Neural-network predictions for materials that may not exist

- NiZnGaS3 [Cm, No. 8], antisite Ni on the Zn sublattice: ML-HSE06 (remark: further charges may be stable) transition level above valence band (0/-1) 1.08 eV
- Li2WS4 [I-42m], S vacancy: ML-r²SCAN+rVV10 with HSE06 band edges (remark: further charges may be stable) transition level above valence band (0/-1) 3.03 eV
- gallium vanadate [Cmcm, No. 63], Co at the Ga position: ML-r²SCAN with HSE06 band edges (remark: further charges may be stable) transition level above valence band (0/-1) 2.60 eV
- V2WO8 [Cm, No. 8], N at the O position: ML-r²SCAN with HSE06 band edges (remark: further charges may be stable) transition level above valence band (0/-1) 1.77 eV
- Sr2CaP2 [Ibam, No. 72], Ge at the P position: ML-r²SCAN+rVV10 with HSE06 band edges (remark: further charges may be stable) transition level above valence band (0/-1) 0.79 eV
- KHfS2F [P21/m, No. 11], Ge at the Hf position: ML-HSE06 (remark: further charges may be stable) transition level above valence band (0/-1) 2.29 eV
- silver thioarsenate [Pmn21, No. 31], Ni at the As position: ML-r²SCAN with HSE06 band edges (remark: further charges may be stable) transition level above valence band (0/-1) 0.87 eV
- olivine-type Ca2SiSe4, Co at the Ca position: ML-HSE06 (remark: further charges may be stable) transition level above valence band (0/-1) 2.54 eV
- ErPS [Pnma, No. 62], P vacancy: ML-HSE06 (remark: further charges may be stable; 4f levels left out) transition level above valence band (0/-1) 0.35 eV
- CuInW2O8 [C2/c, No. 15], Nb at the W position: ML-r²SCAN with HSE06 band edges (remark: further charges may be stable) transition level above valence band (0/-1) 0.28 eV
- AgNiCdSiSe4 [I-4, No. 82], P at the Se position: ML-HSE06 (remark: further charges may be stable) transition level above valence band (0/-1) 0.70 eV
- Li2CdGeTe3S [Cm, No. 8], Cd vacancy: ML-HSE06 (remark: further charges may be stable) transition level above valence band (0/-1) 0.50 eV
- indium phosphate [Cmcm, No. 63], Mg at the In position: ML-DD-RSH-CAM (remark: further charges may be stable) transition level above valence band (0/-1) 2.19 eV
- La4ZnO4TeSe2 [I-4m2, No. 119], Mg at the La position: ML-HSE06 (remark: further charges may be stable) transition level above valence band (0/-1) 0.08 eV
- Ca3In2Si3O12 [Ia-3d], Sn on In's site: ML-HSE06 (remark: further charges may be stable) transition level above valence band (0/-1) 4.90 eV
- BaB4S7 [Pmn21, No. 31], antisite B on the S sublattice: ML-r²SCAN with HSE06 band edges (remark: further charges may be stable) transition level above valence band (0/-1) 1.44 eV
- Si5As2 [C2/m], Si vacancy: ML-r²SCAN with HSE06 band edges (remark: further charges may be stable) transition level above valence band (0/-1) 0.51 eV
- TiV6O17 [C2/m, No. 12], antisite Ti on the vanadium sublattice: ML-HSE06 (remark: further charges may be stable) transition level above valence band (0/-1) 1.05 eV
- AgV2F11 [I4/mcm], interstitial Ag: ML-r²SCAN with HSE06 band edges (remark: further charges may be stable) transition level above valence band (0/-1) 2.93 eV
- AgPSe [Cmc21, No. 36], Ag vacancy: ML-r²SCAN+rVV10 with HSE06 band edges (remark: further charges may be stable) transition level above valence band (0/-1) 0.05 eV
- Hg2BeTe3 [Cmc21], Si on Be's site: ML-r²SCAN+rVV10 with HSE06 band edges (remark: further charges may be stable) transition level above valence band (0/-1) 1.25 eV
- gallium(III) selenide [Cc, No. 9], antisite Se on the Ga sublattice: ML-HSE06 (remark: further charges may be stable) transition level above valence band (0/-1) 0.70 eV
- CuZn2GaS4 [I-42m, No. 121], S vacancy: ML-HSE06 (remark: further charges may be stable) transition level above valence band (0/-1) 2.21 eV
- Mg6SeS5 [C2/m, No. 12], Li at the Mg position: ML-r²SCAN with HSE06 band edges (remark: further charges may be stable) transition level above valence band (0/-1) 0.38 eV
- aluminum arsenide [F-43m, No. 216], As vacancy: ML-r²SCAN with HSE06 band edges (remark: further charges may be stable) transition level above valence band (0/-1) 1.45 eV
- BaIn2Cu4Sn3S12 [P-1, No. 2], Cr at the Sn position: ML-HSE06 (remark: further charges may be stable) transition level above valence band (0/-1) 0.64 eV
- ordered AgGaSe0.5S1.5 [C2, No. 5], P at the S position: ML-DD-RSH-CAM (remark: further charges may be stable) transition level above valence band (0/-1) 1.20 eV
- Mg6TiO8 [Fm-3m, No. 225], N at the O position: ML-r²SCAN with HSE06 band edges (remark: further charges may be stable) transition level above valence band (0/-1) 2.22 eV
- ordered InTe0.5S0.5 [P-6m2, No. 187], S vacancy: ML-DD-RSH-CAM (remark: further charges may be stable) transition level above valence band (0/-1) 0.83 eV
- SrZn2(AsO4)2 [P21/c, No. 14], N at the O position: ML-r²SCAN with HSE06 band edges (remark: further charges may be stable) transition level above valence band (0/-1) 2.94 eV
- C20H16N4O4 [P-1, No. 2], S at the C position: ML-r²SCAN (remark: further charges may be stable) transition level above valence band (0/-1) 3.15 eV
- Sr2ThS4 [Pbam, No. 55], N at the S position: ML-r²SCAN+rVV10 with HSE06 band edges (remark: further charges may be stable) transition level above valence band (0/-1) 1.00 eV